These calculated values have been blurred a little, so none is exact

crystal & space group & case & method & remark & pair binding energy (positive means attraction) for (Si$_{Hf}$-V$_{Hf}$)$^{3-}$ from Si$_{Hf}^{0}$ + V$_{Hf}^{3-}$ [eV] \\
\hline
monoclinic hafnia & No. 14 & Si$_{Hf}$–V$_{Hf}$ pair & approximate HSE06 & Si_Hf–v_Hf can rearrange into a lower defect & 2.05 \\